These calculated values have been blurred a little, so none is exact

Calculations on the V_Ge-V_Si complex in SiGe, ordered as zinc blende (the real alloy is random) with approximate HSE06 (remark: v_Ge–v_Si(0) can rearrange into a lower defect; v_Ge–v_Si can rearrange into a lower defect; v_Ge(0) can rearrange into a lower defect) yield a neutral-state association energy of 0.99 eV. With approximate HSE06, we obtain for a complex of Ba occupying one Hf site and the Ti-on-Hf substitution at nearest-neighbour separation in monoclinic HfO2 (remark: the host may rearrange around Ba_Hf–Ti_Hf(0); the host may rearrange around Ba_Hf(0)) a binding energy of the pair in charge state 0 of 1.24 eV. Calculations on the Si_La-O_i complex in hexagonal La2O3 in P-3m1 with approximate HSE06 yield a binding energy of the complex formed via Si_La(+1) + O_i(0) → Si_La–O_i(+1) of -0.12 eV. Calculations on the nearest-neighbour pair of substitutional F on the O site and substitutional Mg on the Zn site in crystalline InGaZnO4, with Ga and Zn ordered in rows with approximate HSE06 yield a binding energy (positive if they attract) (between neutral defects) of 0.48 eV.